Calculated results with some random noise added

monoclinic HfO2, interstitial O beside Nb substituting for Hf
functional: approximate HSE06
neutral binding energy: 0.94 eV

monoclinic ZrO2 [P21/c], N substituting for O next to N in place of one O atom
functional: approximate HSE06
remark: N_O–N_O(+6) may not be converged
ε(+6/+4) − E_V: 0.85 eV